formula, space group, functional, result
PdSSe, P3m1, ML-r2SCAN+rVV10, resistivity–mean free path product along the worst axis 21 ×10⁻¹⁶ Ω m²
TlGaO3, P-421m, ML-HSE06, below-bandgap Fresnel reflectance 0.14
LiMoNbO₆, P4̄2₁m, ML-r2SCAN, m_h* (ab plane) 2.2 m0
Al₂Br₈Ca, C2/c, ML-r2SCAN+rVV10 shifted to the HSE06 gap, optical birefringence (λ → ∞) 0.019